| formula | method | remark | effective gate work function φ_m,eff [eV] |
|---|---|---|---|
| crystalline Zr3AlN4/a-Al2O3 stack | ML-r2SCAN meta-GGA | a learned potential made the glass; this method failed a lab check | 4.0 |
| crystalline CaAlN2/a-HfO2 stack, with 2 interfacial O atoms per nm² | ML-r2SCAN meta-GGA | a learned potential made the glass; this method failed a lab check | 3.7 |
| Mo3Ta/a-Al2O3 stack, with 4.5 interfacial O atoms per nm² | ML-r2SCAN meta-GGA | a learned potential made the glass; this method failed a lab check | 4.4 |
| V3Tl/a-ZrO2 stack | ML-r2SCAN meta-GGA | a learned potential made the glass; this method failed a lab check | 4.0 |
| crystalline Pd3CrN4 on amorphous Al2O3 | ML-r2SCAN meta-GGA | a learned potential made the glass; this method failed a lab check | 4.5 |
| crystalline Ir3Sc/a-Al2O3 stack | ML-r2SCAN meta-GGA | a learned potential made the glass; this method failed a lab check | 4.5 |
| OsSi3/a-HfSiO4 stack, with 7 interfacial O atoms per nm² | ML-r2SCAN meta-GGA | a learned potential made the glass; this method failed a lab check | 4.4 |
| Sb3Al/a-ZrO2 stack | ML-r2SCAN meta-GGA | a learned potential made the glass; this method failed a lab check | 3.9 |
| largely disordered Y3Mo/a-SiO2 stack | ML-r2SCAN meta-GGA | a learned potential made the glass; this method failed a lab check | 3.1 |
| IrN/a-SiO2 stack | ML-r2SCAN meta-GGA | a learned potential made the glass; this method failed a lab check | 4.5 |
| Re3Ca on amorphous HfO2 | ML-r2SCAN meta-GGA | a learned potential made the glass; this method failed a lab check | 3.3 |
| Ag3Mo on amorphous Al2O3 | ML-r2SCAN meta-GGA | a learned potential made the glass; this method failed a lab check | 4.1 |